Estimates, from a fitted model

For each compound: ML-estimated stiffness coefficient C11 [GPa]; ML-estimated formation enthalpy [eV per atom]; ML-estimated average volume per atom [Å³/atom]; ML-estimated coefficient of linear thermal expansion [10⁻⁶/K]; ML-estimated Debye temperature [K]
Ir<sub>0.97</sub>Se<sub>0.2</sub>Te<sub>1.8</sub>, 181 -0.32 23.0 10.1 225
KDyO2, 200 -3.08 16.14 13.2 395
Si<sub>0.7</sub>Sn<sub>0.3</sub>, 126 0.05 23.7 4.0 394
cubic Ru<sub>3.04</sub>In<sub>0.88</sub>V<sub>0.04</sub>Co<sub>0.04</sub> (Pm-3m), 297 0.08 14.94 9.5 322
YbLa3O6, 200 -3.78 16.58 8.9 358
ZnAg0.97Co0.03, 110 -0.06 15.63 23.7 225
Mn0.18Fe0.82, 202 0.01 12.07 12.1 443
Sb<sub>4</sub>Pd<sub>4</sub>Pt<sub>3</sub>, 185 -0.49 17.72 13.0 191